However they are worded, all statements below give machine-learned estimates of the named method's results, not calculations or measurements. Some random noise has been added.

In this work, the binding energy (neutral pair from neutral constituents, > 0 is attractive) for a niobium-on-beryllium substitution neighboring an interstitial vanadium atom in bromellite (BeO) at the ML-HSE06 level is 0.0 eV.
Modelling the S-Te pair (S_O–Te_O) in α-quartz GeO2 (P3121) with ML-HSE06, one finds that the binding energy (positive if they attract) (between neutral defects) is -0.95 eV.
System: the F–Fe complex (F_i–Fe_i) in θ-Al2O3 (#12); functional: ML-HSE06; pair binding energy (energy released on pairing) for neutral pair from neutral constituents: 5.10 eV.
Question: For the nearest-neighbour configuration of the Nb-on-W substitution and the Sb-on-W substitution in 1L WS₂, what is the binding energy (neutral pair relative to its separate neutral parts, positive if bound) in ML-HSE06? Answer: 0.9 eV.
Going by ML-HSE06, the binding energy (positive if they attract) (between neutral defects) for tantalum in an interstitial position adjacent to a substitutional zinc impurity at the hafnium site in HfZrO4 (Pc, monoclinic, an ordered alloy) should be 6.7 eV.
The ML-HSE06 functional places the binding energy (energy released on pairing) for neutral pair from neutral constituents for substitutional nickel on the nitrogen site paired with substitutional carbon on the nitrogen site in sinoite (Si₂N₂O) at 1.3 eV.
